Rough figures, taken from calculations and perturbed at random.

Question: For the B_{Mg}–Al_{Mg} pair in MgO (Fm-3m, #225) (remark: Al_Mg–B_Mg(-3) can rearrange into a lower defect; Al_Mg–B_Mg(-3) has rearranged away from the named sites; the host may rearrange around Al_Mg–B_Mg(-3); some electrons of Al_Mg–B_Mg(-3) may be the host's own; Al_Mg–B_Mg can rearrange into a lower defect), what is the metastable transition level above valence band (-2/-3) in approximate PBE0? Answer: 7.28 eV.
Property: hole barrier; system: the cubic Pd(110)/cubic GaAs(110) contact (remark: this method failed a lab check: a barrier's change between two metals on one substrate); approximate r2SCAN+rVV10 with HSE06 band edges value: 0.19 eV.
Evaluating the partition energy (inside Si less inside Si0.75Ge0.25) for B in place of Ge or Si at the interface of Si on Si0.75Ge0.25(001) (1.66×10¹⁴ per cm²) (remark: the alloy is an ordered stand-in) with approximate HSE06 hybrid DFT gives about 0.1 eV.
For the partition energy (inside In0.5Ga0.5P less inside GaAs) for a substitutional S impurity (As or P site) at the In0.5Ga0.5P/GaAs(001) interface (impurity sheet density 1.56×10¹⁴ cm⁻²), the approximate r2SCAN meta-GGA value is about -0.43 eV.
According to approximate HSE06 + SOC, the segregation energy from the bulk for the phosphorus impurity occupying silicon site 1 in plane 5, surrounded by 4 Si, at an amorphous Hf0.50Si0.50 contact on silicon (sample 2) equals -0.53 eV.
Q: What is the approximate r2SCAN meta-GGA top of the highest hop in which the guest moves for zinc-vacancy-assisted migration of zinc-site sodium in ZnS (F-43m, #216, zinc-blende, triply negative) (remark: The guest and the vacancy have formal charges of one sign, so they may repel, and be kept together only by the definition; In r2SCAN a form with the empty site further from the guest, or the host further rearranged, lies up to 0.3 eV below the lowest compact form; The r2SCAN search in 216 sites also met a path whose top is at only about 0.9 eV)? A: about 0.51 eV.
With exchange and correlation described by approximate r2SCAN+rVV10 with HSE06 band edges, the electron barrier from the lower sheet into the upper for Mo0.5W0.5Se2 on WTe2 is -0.50 eV.
What does approximate r2SCAN meta-GGA give for the unrelaxed work of separation of largely disordered CaPt on amorphous Al2O3 (remark: a learned potential made the glass)? about 3.2 J/m².
Q: What is the approximate HSE06 hybrid DFT transition level below conduction band (+3/+2) for the N_{O}–Al_{Si} pair in HfSiO4 (I41/amd, #141) (remark: the host may rearrange around Al_Si–N_O(+2))? A: about 5.17 eV.
For the interface between YB2 and InAlAs2(110) (remark: this method failed its lab check), we find the approximate r2SCAN with HSE06 band edges hole barrier to be 0.71 eV.
The approximate HSE06 hybrid DFT result for the migration barrier (in all three dimensions) of Mn_{i} migration in GaSb (F-43m, #216, zinc-blende, singly positive, unpaired electrons: 4) is about 0.6 eV.
The approximate r2SCAN meta-GGA result for the segregation energy (from the interior of Si) of sulfur occupying Ge or Si lattice sites at the interface of Si0.75Ge0.25 on (001)-oriented silicon (impurity sheet density 0.84×10¹⁴ cm⁻²) (remark: the alloy is an ordered stand-in) is about -0.13 eV.
The short answer is that the approximate r2SCAN meta-GGA upper bound on the migration barrier (in all three dimensions) for Ti_{i} migration in YF3 (Pnma, #62, orthorhombic, doubly positive, unpaired electrons: 2) is 2.1 eV.
Density functional theory with approximate r2SCAN+rVV10 with HSE06 band edges puts the electron barrier for P63/mmc Ti2AlC(0001) on P4mm PbTiO3(100) (remark: this method failed a lab check: a barrier's change between two metals on one substrate) at about -0.30 eV.
Estimated metastable transition level below conduction band (-3/-4) for Ta on Hf's site next to Y on Hf's site in HfZrO4 (Pc, an ordered alloy) (remark: some electrons of Ta_Hf–Y_Hf(-4) may be the host's own) (approximate HSE06 hybrid DFT): 0.2 eV.
